Machine-learning estimates, not calculations

3C-SiC in F-43m, Be on Si's site next to P on Si's site
functional: ML-predicted HSE
E$_{b}$ for neutral pair from neutral constituents (isolated defects minus complex): 2.37 eV

titanium monocarbide in Fm$\bar{3}$m, titanium-vacancy-assisted migration of titanium-site selenium, rock-salt
functional: surrogate r²SCAN
migration barrier: 4.98 eV

zinc-blende GaAs in F-43m, As on Ga's site next to a vacancy of As
functional: estimated HSE
E$_{b}$ for neutral pair from neutral constituents (isolated defects minus complex): 1.72 eV

α-quartz GeO2 in P3121, Al on Ge's site next to Mg on Ge's site
functional: estimated HSE
E$_{b}$ for (Al$_\text{Ge}$-Mg$_\text{Ge}$)$^{••}$ formed from Al$_\text{Ge}^{×}$ + Mg$_\text{Ge}^{••}$ (isolated defects minus complex): 1.37 eV

monoclinic zirconium dioxide in P2$_{1}$/c, Si$_\text{Zr}$–Be$_\text{i}$
functional: ML-predicted HSE
remark: shallow levels aren't counted
(0/-) level relative to the valence band maximum: 4.98 eV

ferroelectric orthorhombic hafnia, Cu$_\text{i}$–H$_\text{i}$
functional: ML-HSE
E$_{b}$ for (Cu$_\text{i}$-H$_\text{i}$)$^{••}$ formed from Cu$_\text{i}^{•}$ + H$_\text{i}^{•}$ (isolated defects minus complex): 0.01 eV

gallium antimonide in F$\bar{4}$3m, interstitial vanadium diffusion, zinc-blende, charge state 0
functional: ML-estimated r²SCAN
migration barrier: 0.92 eV

lanthana in P$\bar{3}$m1, As$_\text{i}$ diffusion, hexagonal, charge state +5
functional: ML-HSE
migration barrier: 1.87 eV

monoclinic gallium(III) oxide, O$_\text{Ga}$–P$_\text{O}$
functional: ML-predicted HSE
remark: shallow levels aren't counted
(+/0) level relative to the valence band maximum: 2.92 eV

diamond cubic silicon, O$_\text{Si}$–Ni$_\text{i}$
functional: ML-estimated HSE
E$_{b}$ for neutral pair from neutral constituents (isolated defects minus complex): 0.88 eV

c-indium(III) oxide, Fe$_\text{i}$–O$_\text{i}$
functional: surrogate HSE
E$_{b}$ for (Fe$_\text{i}$-O$_\text{i}$)$^{×}$ formed from Fe$_\text{i}^{×}$ + O$_\text{i}^{×}$ (isolated defects minus complex): 1.65 eV

zinc-blende InP in F-43m, As on In's site next to Cl on P's site
functional: ML-estimated HSE
remark: shallow levels aren't counted
(2+/+) level relative to the valence band maximum: 1.07 eV